Within ML-r2SCAN + spin-orbit coupling, lithium zirconium sodium selenide (Li₃Zr₂NaSe₆) in C2/m is found to have a conduction spin splitting coefficient α of 0.000 eV Å.

SrCu₄Sn₂ intermetallic in I4/mcm was studied in ML-DFT (r2SCAN), where its absorption of a small sphere in water (400 to 700 nm) equals 15 μm²/μm³.

Within ML-DFT (r2SCAN), BaSrMnAlSe₄ in P2 is found to have a mean field temperature of 235 K.

Within ML-r2SCAN+rVV10, lanthanum manganese selenide (LaMnSe₂) in P2₁/c is found to have a formation energy with spin-orbit coupling of -1.6 eV/atom.

Sc₂Ta₃Ag₄ intermetallic in Pnma was studied in ML-DFT (r2SCAN), where its volume equals 19 Å³ per atom.

Within ML-r2SCAN+rVV10, tantalum molybdenum arsenide (TaMo₄As₁₀) in P1 is found to have a resistivity times mean free path along best axis of 33 ×10⁻¹⁶ Ω m².

Rb₂CdCl₃F in Immm was studied in ML-DFT (r2SCAN), where its birefringence equals 0.06.

Sr₆La₄Al₄InAu₄ in Pm was studied in ML-DFT (r2SCAN), where its Young's modulus equals 45 GPa.

Yb6YScMn3Ge12 in P-6m2 was studied in ML-DFT (r2SCAN), where its universal anisotropy index equals 0.13.

Fr₂(OH)F in P2₁/m was studied in ML-DFT (r2SCAN), where its distance to the next valence band equals 0.00 eV.

Within ML-DFT (r2SCAN), Hf₃Rh₂Al₃ intermetallic in P-62m is found to have a longitudinal sound speed of 4.8 km/s.

Y₃PtGa₃Sn₂ intermetallic in P-62m was studied in ML-DFT (r2SCAN), where its interband ε2 (0.75 eV) equals 19.

BZnPO in R-3m was studied in ML-DFT (r2SCAN), where its zero point energy equals 77 meV/atom.

Ag₂InAlSeS₃ in P1 was studied in ML-DFT (r2SCAN), where its birefringence equals 0.06.

Within ML-DFT (r2SCAN), Nb₅VAgGe₄Pd₂ in R-3m is found to have a wavelength (dip in reflectance) of 484 nm.

molybdenum aluminum silicide (Mo₃Al₂Si₄) in C2 was studied in ML-DFT (r2SCAN), where its formation energy with spin-orbit coupling equals -0.4 eV/atom.

Ni₂CuGa intermetallic in P4/mmm was studied in ML-DFT (r2SCAN), where its colour CIELAB (L*) equals 82.

SrCr2As2 in I4/mmm was studied in ML-DFT (r2SCAN), where its interband ε2 (2 eV) equals 7.

CaRb4VO8 in R3m was studied in ML-r2SCAN+U shifted to the HSE06 gap, where its onset of direct absorption at 1 per μm equals 3.1 eV.

AgMoIrRuPt₂ in C2/m was studied in ML-DFT (r2SCAN), where its reflectance (450 nm) equals 69 %.

Within ML-r2SCAN+rVV10 shifted to the HSE06 gap, calcium selenite in P2/c is found to have a birefringence at 589 nm of 0.14.

Within ML-DFT (r2SCAN), ThRh₂Nb₂ intermetallic in I4/mmm is found to have an interband ε2 (0.5 eV) of 56.

Within ML-r2SCAN+U, TeV₂O₇ in Pa-3 is found to have a Young's modulus of 39 GPa.

Co at an interstitial site in tin zirconium oxide (SnZrO₃) in Pbam was studied in ML-r2SCAN, against HSE06's band edges, where its defect's deepest level, from the nearer band edge equals 1.4 eV.